Estimates for ideal, clean interfaces

compound & method & remark & interfacial work of separation [J m-2] \\
\hline
film of hexagonal Ru(0001) on monoclinic Pd$_7$Se$_2$(10$\bar{1}$) & ML-estimated r²SCAN+rVV10 & - & 3.5 \\
film of orthorhombic Ru$_2$Si(010) on cubic SrN$_2$O$_6$(110) & ML-estimated r²SCAN+rVV10 & this method failed a lab check: work of separation & 0.9 \\
film of orthorhombic Fe$_3$Al$_2$Si$_4$(010) on cubic ZrIr$_3$(111) & ML-estimated r²SCAN+rVV10 & - & 4 \\
B-terminated ZrB$_2$(0001) (aluminium diboride structure)–Zr(0001) interface & ML-estimated r²SCAN+rVV10 & this method has passed no lab check, and failed one on pairs that react & 8 \\
Fm-3m Th(111) on P-3m1 Ta2C(0001) & ML-estimated r²SCAN+rVV10 & - & 3.5 \\
film of TaN(10$\bar{1}$1) (P$\bar{6}$m2) on cubic SrPd$_2$(110) & ML-estimated r²SCAN+rVV10 & - & 3.2 \\
I4/mmm NbGa3(112) on P63/m Nb3Te4(10-10) & ML-estimated r²SCAN+rVV10 & - & 1.5 \\
film of cubic NaBr(100) on rhombohedral Ba$_2$NF(10$\bar{1}$4) & ML-estimated r²SCAN+rVV10 & - & 0.5 \\
P63/mmc Lu(0001) on Pnma LaYO3(100) & ML-estimated r²SCAN+rVV10 & this method failed a lab check: work of separation & 2.2 \\
PbWO$_4$(101) (scheelite structure)–Al(001) interface & ML-estimated r²SCAN+rVV10 & this method failed a lab check: a work of adhesion's change between two substrates & 0.7 \\
Pm-3m MgAu(110) on I4/mmm La2BiO2(101) & ML-estimated r²SCAN+rVV10 & - & 1.3 \\
film of bcc Nb(100) on tetragonal ScVO$_4$(110) & ML-estimated r²SCAN+rVV10 & this method failed a lab check: work of separation & 2.1 \\
film of tetragonal MnGa(001) on L12 VIr$_3$(111) & ML-estimated r²SCAN+rVV10 & - & 4.9 \\
film of tetragonal Ir$_3$Si(101) on trigonal Ti$_3$O(10$\bar{1}$0) & ML-estimated r²SCAN+rVV10 & - & 4.9 \\
film of cubic NiAl(110) on cubic BaNbO$_3$(100) & ML-estimated r²SCAN+rVV10 & - & 1.9 \\
Al3Sc(111) on Mg-ended KMgF3(001) (cubic perovskite structure) & ML-estimated r²SCAN+rVV10 & this method failed a lab check: a work of adhesion's change between two substrates & 0.6 \\
P6/mmm CoSn(20-21) on P-3m1 SrMg2Sb2(0001) & ML-estimated r²SCAN+rVV10 & this method failed a lab check: work of separation & 1.1 \\
film of tetragonal MgSiAs$_2$(110) on tetragonal AgGaSe$_2$(110) & ML-estimated r²SCAN+rVV10 & - & 1.2 \\
I41md NbAs(103) on I41/a SrZnF4(112) & ML-estimated r²SCAN+rVV10 & this method failed a lab check: work of separation & 0.8 \\
film of trigonal SnSe$_2$(0001) on monoclinic HfO$_2$(10$\bar{1}$) & ML-estimated r²SCAN+rVV10 & - & 0.4 \\
film of cubic TaC(100) on η′-Cu$_6$Sn$_5$(001) & ML-estimated r²SCAN+rVV10 & - & 1.8 \\
film of NaCl-type ThGe(100) on rocksaline MgMoN$_2$(10$\bar{1}$2) & ML-estimated r²SCAN+rVV10 & this method failed a lab check: work of separation & 2.4 \\
Fm-3m ZrB12(110) on Im-3 IrSb3(110) & ML-estimated r²SCAN+rVV10 & this method failed a lab check: work of separation & 2.3 \\
film of cubic Ir(100) on cubic HoTe(100) & ML-estimated r²SCAN+rVV10 & - & 3.2 \\
film of tetragonal Pd$_4$Se(100) on monoclinic Al$_2$O$_3$(100) & ML-estimated r²SCAN+rVV10 & this method failed a lab check: work of separation & 0.9 \\
film of hexagonal HfB$_2$(11$\bar{2}$0) on rhombohedral Pt$_3$Te$_4$(0001) & ML-estimated r²SCAN+rVV10 & - & 1.6 \\
Pnnm Ti2Se(110) on Ccce AuSn4(110) & ML-estimated r²SCAN+rVV10 & - & 2.6 \\
P-3m1 Sc2C(0001) on P-6m2 TaN(10-10) & ML-estimated r²SCAN+rVV10 & - & 3.9 \\
film of trigonal PtSe$_2$(0001) on orthorhombic Ca$_3$VN$_3$(010) & ML-estimated r²SCAN+rVV10 & this method failed a lab check: work of separation & 0.8 \\
film of cubic FeCo(110) on hexagonal MnSb(10$\bar{1}$0) & ML-estimated r²SCAN+rVV10 & - & 2.9 \\
film of cubic CdTe(111)B on trigonal CaMg$_2$Sb$_2$(0001) & ML-estimated r²SCAN+rVV10 & - & 0.8 \\
film of β-W(110) on C-type Dy$_2$O$_3$(110) & ML-estimated r²SCAN+rVV10 & this method failed a lab check: work of separation & 2.5 \\